Ba₃MgO₂(SO₄)₂ in P2/c, no. 13 was studied in ML-HSE, where its estimated E_gap equals 5.65 eV.
C5H4N4O in P21/c was studied in ML-GW (G0W0 from r2SCAN), where its estimated E_gap equals 5.10 eV.
Rb₂PuO₂Br₄ in C2/m, no. 12 was studied in ML-HSE, where its estimated E_gap equals 2.25 eV.
Gd₁₀Lu₃Sc₃O₂₄ in R-3, no. 148 was studied in ML-HSE, where its estimated E_gap equals 5.47 eV.
Within ML-HSE, ZnMn3O4 in Pmm2 is found to have an estimated E_gap of 1.72 eV.
defect spinel Zn₂Ti₃O₈ was studied in ML-HSE, where its estimated E_gap equals 4.46 eV.
CsRbPb₂Sb₂ in P3m1, no. 156 was studied in ML-HSE, where its estimated E_gap equals 0.59 eV.
Within ML-HSE, Sc₂In₂GaN₅ in P2/c, no. 13 is found to have an estimated E_gap of 2.06 eV.
Within ML-HSE, C13H10I2N2O in C2/c is found to have an estimated E_gap of 3.41 eV.
Within ML-HSE, CoSc₂GaO₆ in R3, no. 146 is found to have an estimated E_gap of 4.31 eV.
BaScSiS₃ in Cmcm, no. 63 was studied in ML-HSE, where its estimated E_gap equals 0.31 eV.
Na₃ScTl₃Cl₆F₅ in P-1, no. 2 was studied in ML-DD-r2SCANH, where its estimated E_gap equals 4.68 eV.
Within ML-HSE, MgReF₆ in R-3, no. 148 is found to have an estimated E_gap of 4.11 eV.
K₃OAt in P6₃/mmc, no. 194 was studied in ML-HSE, where its estimated E_gap equals 2.34 eV.
Tc₂Ru₂RhO₉ in P3m1, no. 156 was studied in ML-HSE, where its estimated E_gap equals 0.36 eV.
Ce₂Nb₄In₂O₁₁ in Pm, no. 6 was studied in ML-GW (G0W0 from r2SCAN), where its estimated E_gap equals 0.51 eV.